1. amorphous Si70Al21Ti9 oxynitride with 20% N: ML-r²SCAN (remark: a learned potential made the glass) energy of formation per atom -2.5 eV atom⁻¹
2. yttrium thallium carbide (Y₃TlC) in Pm-3m, (210) facet: ML-r²SCAN electron work function 3.0 eV
3. Si (111) covered by Ca₅Ge₃, with segregated Au: ML-r2SCAN with HSE06 band edges (remark: this method failed a lab check) electron Schottky barrier 0.7 eV
4. lanthanum gold aluminum germanide (LaAuAl₄Ge₂) in P2₁2₁2: ML-r²SCAN plasma frequency ωp 2.7 eV
5. lanthanum manganese cobalt germanide (La₂MnCo₃Ge₄) in P-4m2, neutral Mn-site vacancy (VMn), Mn-rich: ML-r²SCAN formation energy 0.9 eV
6. non-crystalline gallium-arsenic-antimony-tellurium (12 at.% Ga, 65 at.% As, 8 at.% Sb and 15 at.% Te): ML-r2SCAN+rVV10 (remark: a learned potential made the glass) density 5.2 g cm⁻³
7. strontium niobium selenide (Sr₃Nb₂Se₉) in P2₁/c: ML-HSE estimated bandgap energy 1.5 eV
8. Ti₆BBi₂ in P-62m, (10-10) facet: ML-r²SCAN electron work function 4.0 eV
9. magnesium iron arsenide (MgFeAs) in P2₁: ML-r²SCAN plasma frequency ωp 0.7 eV
10. P42/n Zr3Ge(100) on Im-3 IrP3(100): ML-r2SCAN+rVV10 with HSE06 band edges (remark: this method failed a lab check) electron Schottky barrier 1.0 eV
11. O₆H₈AgBrN₂ in P2₁/c: ML-r2SCAN+rVV10 effective mass of holes 6 m_e
12. LaZrIn6 in P4/mmm: ML-r²SCAN estimated bandgap energy 0.0 eV
13. GeTeS₄ in Pbca, (001) facet, from the bulk band edges: ML-r2SCAN+rVV10 VBM depth below vacuum 6.2 eV
14. Ca₄P₂Se in I4mm: ML-r²SCAN static dielectric constant κ 20
15. diamond (001) covered by YPt₂: ML-r²SCAN interfacial energy 4.2 J/m²
16. Na₄Si₃Sb₆S₁₇ in P2₁/c, (100) facet, from the bulk band edges: ML-r2SCAN+rVV10 VBM depth below vacuum 5.7 eV